Estimated by a model fitted to DFT

Hf(0001) [P63/mmc] on top of Sc2Si2O7(110) [C2/m]
functional: ML-estimated r2SCAN+rVV10
remark: this method failed a lab check: work of separation
work of separation: 1.74 J/m²

Al(111) [Fm-3m] on top of Nb5Se4(100) [I4/m]
functional: ML-estimated r2SCAN+rVV10
work of separation: 0.62 J/m²

Cu(111) [Fm-3m] on top of Ti3O(0001) [P-31c]
functional: ML-estimated r2SCAN+rVV10
work of separation: 4.06 J/m²

Y(0001) in contact with LaGaO3(010)
functional: ML-estimated r2SCAN+rVV10
remark: this method failed a lab check: a work of adhesion's change between two substrates
work of separation: 3.86 J/m²

CdAs2(100) [I4122] on top of BaAgP(0001) [P63/mmc]
functional: ML-estimated r2SCAN+rVV10
work of separation: 1.77 J/m²

AgCl(100) [Fm-3m] on top of OsAs2(101) [Pnnm]
functional: ML-estimated r2SCAN+rVV10
work of separation: 1 J/m²

Ta2C(10-10) [P-3m1] on top of BaS3(100) [P-421m]
functional: ML-estimated r2SCAN+rVV10
remark: this method failed a lab check: work of separation
work of separation: 4.53 J/m²

Pm-3m HoMg(110) on Pnma Ru2Si(010)
functional: ML-estimated r2SCAN+rVV10
work of separation: 3.58 J/m²

Bi(0001) in contact with Ti-terminated Ti2SC(0001)
functional: ML-estimated r2SCAN+rVV10
remark: this method has passed no lab check, and failed one on pairs that react
work of separation: 1.87 J/m²

CaCN2(01-12) [R-3m] on top of LiCl(100) [Fm-3m]
functional: ML-estimated r2SCAN+rVV10
work of separation: 0.63 J/m²

Ti3InN(100) [Pm-3m] on top of Zr3Al3C5(0001) [P63/mmc]
functional: ML-estimated r2SCAN+rVV10
work of separation: 3.02 J/m²

WSi2(001) [I4/mmm] on top of PtS(101) [P42/mmc]
functional: ML-estimated r2SCAN+rVV10
remark: this method failed a lab check: work of separation
work of separation: 2.23 J/m²

BaZnOS(110) [Cmcm] on top of ErAuSn(110) [F-43m]
functional: ML-estimated r2SCAN+rVV10
work of separation: 1.91 J/m²

BeO(11-20) [P63mc] on top of SnNb2O6(100) [C2/c]
functional: ML-estimated r2SCAN+rVV10
work of separation: 0.21 J/m²

PtSb(10-11) [P63/mmc] on top of K2PdCl6(110) [Fm-3m]
functional: ML-estimated r2SCAN+rVV10
remark: this method failed a lab check: work of separation
work of separation: 0.93 J/m²

Ta(110) [Im-3m] on top of Si2N2O(110) [Cmc21]
functional: ML-estimated r2SCAN+rVV10
remark: this method failed a lab check: work of separation
work of separation: 2.68 J/m²